Surrogate-model predictions

cubic HfRu(110) on a wurtz-stannite AgCd2GaS4(100) substrate was studied in estimated r2SCAN+rVV10 (remark: this method failed a lab check: work of separation), where its work of separation equals 2.46 J/m².
rhombohedral Ti8C5(01-12) on a cubic RbGeI3(100) substrate was studied in estimated r2SCAN+rVV10 (remark: this method failed a lab check: work of separation), where its work of separation equals 1.17 J/m².
cubic ScAuSn(110) on a hexagonal CrSi2(10-10) substrate was studied in estimated r2SCAN+rVV10, where its work of separation equals 3.19 J/m².
hexagonal MoSe2(0001) on a trigonal BaMg2Bi2(10-11) substrate was studied in estimated r2SCAN+rVV10, where its work of separation equals 0.35 J/m².
tetragonal Sn(110) on a tetragonal Sr2ZnN2(110) substrate was studied in estimated r2SCAN+rVV10 (remark: this method failed a lab check: work of separation), where its work of separation equals 0.84 J/m².
the Ti-terminated Ti2GaC(0001)–Al3Sc(111) interface was studied in estimated r2SCAN+rVV10 (remark: this method has passed no lab check, and failed one on pairs that react), where its work of separation equals 3.68 J/m².
the Ta2B(101)–V(110) interface was studied in estimated r2SCAN+rVV10 (remark: this method has passed no lab check, and failed one on pairs that react), where its work of separation equals 5.05 J/m².
rhombohedral Bi4Se3(0001) on a rhombohedral LaCuO3(10-14) substrate was studied in estimated r2SCAN+rVV10, where its work of separation equals 0.92 J/m².
tetragonal V8N(110) on a hexagonal NbSe2(0001) substrate was studied in estimated r2SCAN+rVV10, where its work of separation equals 2.73 J/m².
Within estimated r2SCAN+rVV10, hexagonal GaN(11-20) on a cubic GaAs(110) substrate is found to have a work of separation of 1.25 J/m².
Within estimated r2SCAN+rVV10, cubic ZnAl2O4(110) on a perovskite LaLuO3(100) substrate is found to have a work of separation of 2.8 J/m².
Within estimated r2SCAN+rVV10, tetragonal NbPd3(101) on a cubic LaNi2(111) substrate is found to have a work of separation of 3.3 J/m².